Estimates, from a fitted model

For each compound: ML-estimated transverse sound velocity [km/s]; ML-estimated volume per atom [Å³]
AgTl2I2.7Br0.3, 1.11 34.6
ZnGeSb2, 2.32 28.1
LiMo₂N, 3.55 11.61
Al₀.₉₇Ga₀.₀₃ [Fm3̄m, No. 225], 3.18 16.78
K₈Zn₁₆.₂₉Cu₁.₇₁Sb₂₈ [Pm3̄n, No. 223], 1.93 28.1
MoS₃, 2.42 19.76
ZrFe₁.₆P₀.₄, 3.36 14.45
Ag₂Se₀.₀₂S₀.₉₈, 1.17 18.99
HfMo₀.₄W₁.₆O₈, 2.39 17.18
Rh₃Cr₄Li₃S₁₂, 2.97 16.63
Mn₂Zr₃Se₂O₁₄, 2.97 13.44
Cu₂In₀.₁Si₀.₉Se₃, 2.15 21.2
Ti₂BSe, 4.12 14.15
AsGeTe3, 1.66 29.3
In₁.₈₅Sc₀.₁₅O₃, 3.06 12.79
La₀.₈Ti₁.₂O₂.₂₈N₀.₆₆, 3.83 12.42
CdTiNi2Sb2, 2.46 18.49
TbRbBr₄, 1.28 35.7
Zn₂SiLi₂O₅, 3.40 10.84
Bi₂OsDy₆, 1.81 27.2
Ta₅Si₃B, 3.34 14.45
InGeS₃, 2.10 22.4
Er2Cd2SnGeAs6, 2.12 24.6
Nb₂MnC, 3.59 13.48